A fitted model's guesses for real and hypothetical materials:

## Pb (111) coating on SnO2 (110)
ML-r2SCAN+rVV10 with HSE06 band edges results
Schottky barrier to the conduction band: -0.46 eV

## I41/a ZrGeO4(001) on P42/nmc ZrO2(001), fit 2
ML-r2SCAN+rVV10 with HSE06 band edges results
barrier height for holes going from the film to the substrate: -0.08 eV

## BaAcInS4 (#11)
ML-r²SCAN results
hole effective mass mh*: 0.73 m_e

## SrGaTaO5 (#15)
ML-r²SCAN results
predicted VBM–CBM gap: 4.20 eV

## SrB2Te2S2 (#66)
ML-r2SCAN+rVV10 results
rigidity modulus: 20.0 GPa

## a-Ge25Sb15As17Te43
ML-r2SCAN+D3 results
remark: a learned potential made the glass
predicted bandgap without tail states: 1.00 eV

## PtC10N2H10Cl2 (#2)
ML-r2SCAN+rVV10 results
electron effective mass m*: 4.3 m_e

## Ti4FeIr5 (#123)
ML-r²SCAN results
Drude plasma frequency: 4.32 eV